# Learned estimates of DFT results (not calculations)

[ML-r2SCAN+rVV10 with HSE06 band edges] Ni(111) contact to ML MoSSe (S side down) (remark: this method failed a lab check): n-type Schottky barrier = 0.66 eV
[ML-r2SCAN+rVV10 with HSE06 band edges] Y(10-10) contact to ML PdSe2 (remark: this method failed a lab check): n-type Schottky barrier = 1.17 eV
[ML-r2SCAN+rVV10 with HSE06 band edges] Tl(10-10) contact to ML SnSe (remark: this method failed a lab check): n-type Schottky barrier = 0.50 eV
[ML-r2SCAN+rVV10 with HSE06 band edges] monolayer GeS on Zn(0001) (remark: this method failed a lab check): n-type Schottky barrier = 0.91 eV
[ML-r2SCAN+rVV10 with HSE06 band edges] In(001) contact to ML PbI2 (remark: this method failed a lab check): n-type Schottky barrier = -0.20 eV
[ML-r2SCAN+rVV10 with HSE06 band edges] AuIn2(111) contact to ML BiOBr (remark: this method failed a lab check): n-type Schottky barrier = -0.41 eV
[ML-r2SCAN+rVV10 with HSE06 band edges] Cu(100) contact to ML GeSe (remark: this method failed a lab check): n-type Schottky barrier = 0.81 eV
[ML-r2SCAN+rVV10 with HSE06 band edges] Pt3Sn(111) contact to ML MoS2 (remark: this method failed a lab check): n-type Schottky barrier = 0.69 eV
[ML-r2SCAN+rVV10 with HSE06 band edges] In(101) contact to ML SnO (remark: this method failed a lab check): n-type Schottky barrier = 1.57 eV
[ML-r2SCAN+rVV10 with HSE06 band edges] Os(0001) contact to ML GeS (remark: this method failed a lab check): n-type Schottky barrier = 0.92 eV
[ML-r2SCAN+rVV10 with HSE06 band edges] PtTe contact to ML PdSe2 (remark: this method failed a lab check): n-type Schottky barrier = 1.10 eV
[ML-r2SCAN+rVV10 with HSE06 band edges] monolayer InSe on Sb(0001) (remark: this method failed a lab check): n-type Schottky barrier = 0.39 eV